Machine-learning estimates, not calculations

ML-estimated HSE06 gives the H_i defect with interstitial N as its nearest neighbour in wurtzite ZnO in P63mc (remark: shallow levels aren't counted) a +2/+1 level below the conduction band minimum of 2.19 eV.
ML-estimated HSE06 predicts that a Ga_La substitution next to Se in place of one O atom in hexagonal La2O3 in P-3m1 (remark: shallow levels aren't counted) has a CBM-referenced depth of ε(+6/+4) of 4.63 eV.
ML-predicted HSE06 predicts that the Be_C-Zn_C pair in cubic diamond (C) (remark: shallow levels aren't counted) has a 0/-1 transition level relative to the CBM (downward) of 3.26 eV.
estimated HSE06 predicts that the Be_Ga-Zr_Ga complex in zinc-blende GaP (remark: shallow levels aren't counted) has a 0/-1 level below the conduction band minimum of 0.12 eV.
ML-HSE06 gives the F_O substitutional defect as a nearest neighbour of the Zn-on-Si substitution in hafnon, HfSiO4 (remark: shallow levels aren't counted) a transition level below conduction band (+2/+1) of 7.08 eV.
ML-HSE06 predicts that the nearest-neighbour pair of substitutional Si on the O site and the F-on-O substitution in monoclinic Ga2O3 (remark: shallow levels aren't counted) has a ε(+6/+5) measured down from the conduction band edge of 3.63 eV.
surrogate HSE06 gives the Mg_Ge-Sc_Ge complex in tetragonal GeO2 (remark: shallow levels aren't counted) a distance of the -1/-2 level below the conduction band of 2.28 eV.
ML-HSE06 predicts that Zr substituting for W immediately neighbouring a single O interstitial in tungstenite (WS2) in P63/mmc (remark: shallow levels aren't counted) has a transition level below conduction band (-1/-2) of 0.84 eV.